Rough figures, taken from calculations and perturbed at random

With approximate HSE06, we obtain for the nearest-neighbour pair of the Al_Hf substitutional defect and S substituting for O in baddeleyite-type HfO2 (remark: Al_Hf–S_O(+7) has rearranged away from the named sites; the host may rearrange around Al_Hf–S_O(+7); Al_Hf–S_O(+7) may not be converged; the host may rearrange around Al_Hf(+1); the host may rearrange around S_O(+6); S_O(+6) may not be converged; a level of Al_Hf–S_O may be missing) a complex binding energy, Al_Hf(+1) + S_O(+6) → Al_Hf–S_O(+7) of 3.63 eV.